Surrogate-model predictions

Calculations on substitutional B on the C sublattice paired with interstitial F in 4H-SiC [P63mc] with ML-estimated HSE06 yield a complex binding energy, B_C(-1) + F_i(-1) → B_C–F_i(-2) of -0.35 eV.
Calculations on interstitial Li directly beside the Be_Zr substitutional defect in monoclinic ZrO2 [P21/c] with ML-HSE06 yield a reaction energy gain for Be_Zr(+1) + Li_i(+1) → Be_Zr–Li_i(+2) of 0.92 eV.
Calculations on a vacancy left by a missing N atom immediately neighbouring one Ba atom in place of a host Al atom in wurtzite AlN [P63mc] with ML-HSE06 yield a binding energy, neutral complex from neutral partners of 5.35 eV.
Calculations on the first-neighbour pair formed by one Zn atom in place of a host Ti atom and the C_O substitutional defect in rutile TiO2 with ML-HSE06 yield a fixed-charge binding energy (q = +6) of 1.18 eV.
Calculations on C occupying one O site immediately neighbouring substitutional Sn on the Zn site in wurtzite ZnO with estimated HSE06 yield a binding energy for C_O(0) + Sn_Zn(+2) → C_O–Sn_Zn(+2) of 0.67 eV.
Calculations on the first-neighbour pair formed by a single Se atom replacing Si and a single Mn interstitial in diamond cubic Si [Fd-3m] with ML-estimated HSE06 yield an energy released by the reaction Se_Si(+1) + Mn_i(+1) → Se_Si–Mn_i(+2) of 0.42 eV.
Calculations on Cd substituting for Si paired with Na at an interstitial site at nearest-neighbour distance in α-quartz SiO2 [P3221] with estimated HSE06 yield a binding energy associated with Cd_Si(-2) + Na_i(+1) → Cd_Si–Na_i(-1) of 2.58 eV.
Calculations on a nearest-neighbor pair of an O_i interstitial and C in place of one La atom in hexagonal La2O3 [P-3m1] with ML-predicted HSE06 yield a binding energy of the pair in charge state +3 of 0.28 eV.